formula & theory & remark & predicted E$_g$ (Tauc) [eV] \\
\hline
amorphous Cu48Hf32Al20 oxide & ML-r2SCAN with HSE06's shift & a learned potential made the glass; this method failed a lab check & 3.99 \\
Ti$_{0.62}$Zr$_{0.32}$Hf$_{0.06}$O$_2$ glass & ML-r2SCAN with HSE06's shift & a learned potential made the glass; this method failed a lab check & 4.15 \\
amorphous N78Zr11Mo11 oxide & ML-r2SCAN with HSE06's shift & a learned potential made the glass; this method failed a lab check & 4.00 \\
amorphous Ge33W26Ti26Te15 oxide & ML-r2SCAN with HSE06's shift & a learned potential made the glass; this method failed a lab check & 4.07 \\
Hf$_{0.58}$Ge$_{0.42}$O$_2$ glass & ML-r2SCAN with HSE06's shift & a learned potential made the glass; this method failed a lab check & 5.15 \\
Ge$_{0.6}$Te$_{0.4}$ glass & ML-r2SCAN with HSE06's shift & a learned potential made the glass; this method failed a lab check & 0.33 \\
amorphous Si56Y20N18Al6 oxide & ML-r2SCAN with HSE06's shift & a learned potential made the glass; this method failed a lab check & 5.49 \\
amorphous Si24Ga24Ge14Te38 & ML-r2SCAN with HSE06's shift & a learned potential made the glass; this method failed a lab check & 0.79 \\
BHfO$_x$N$_y$ glass (B:Hf = 52:48, O:N = 89:11) & ML-r2SCAN with HSE06's shift & a learned potential made the glass; this method failed a lab check & 4.93 \\
amorphous Hf68Y32 oxide & ML-r2SCAN with HSE06's shift & a learned potential made the glass; this method failed a lab check & 5.50 \\
amorphous Si42B33Ca25 oxide & ML-r2SCAN with HSE06's shift & a learned potential made the glass; this method failed a lab check & 6.90 \\
Zr$_{0.59}$Nb$_{0.33}$La$_{0.08}$O$_{2.125}$ glass & ML-r2SCAN with HSE06's shift & a learned potential made the glass; this method failed a lab check & 4.44 \\
S$_5$Si$_{10}$Te$_{85}$ glass & ML-r2SCAN with HSE06's shift & a learned potential made the glass; this method failed a lab check & 0.60 \\
Al$_{43}$Ge$_{51}$S$_6$ glass & ML-r2SCAN with HSE06's shift & a learned potential made the glass; this method failed a lab check & 1.25 \\
Si$_{0.65}$Al$_{0.18}$Ge$_{0.17}$O$_{1.91}$ glass & ML-r2SCAN with HSE06's shift & a learned potential made the glass; this method failed a lab check & 5.76 \\
As$_{23}$La$_9$S$_{46}$Te$_{22}$ glass & ML-r2SCAN with HSE06's shift & a learned potential made the glass; this method failed a lab check & 1.26 \\
HfAlSiLaO$_x$N$_y$ glass (Hf:Al:Si:La = 44:43:8:5, O:N = 80:20) & ML-r2SCAN with HSE06's shift & a learned potential made the glass; this method failed a lab check & 4.41 \\
As$_{21}$Ge$_{46}$Se$_{33}$ glass & ML-r2SCAN with HSE06's shift & a learned potential made the glass; this method failed a lab check & 0.65 \\
amorphous Co82Zn18 oxide & ML-r2SCAN with HSE06's shift & a learned potential made the glass; this method failed a lab check & 3.56 \\
Si$_{0.97}$Hf$_{0.03}$O$_2$ glass & ML-r2SCAN with HSE06's shift & a learned potential made the glass; this method failed a lab check & 7.38 \\
amorphous Hf56Zr25Lu19 oxynitride with 19% N & ML-r2SCAN with HSE06's shift & a learned potential made the glass; this method failed a lab check & 3.84 \\
amorphous Ge32Sb19Se24Te25 & ML-r2SCAN with HSE06's shift & a learned potential made the glass; this method failed a lab check & 0.58 \\
Na$_{0.52}$In$_{0.48}$O$_{0.98}$ glass & ML-r2SCAN with HSE06's shift & a learned potential made the glass; this method failed a lab check & 2.39 \\
amorphous Si48S26Se26 & ML-r2SCAN with HSE06's shift & a learned potential made the glass; this method failed a lab check & 2.20 \\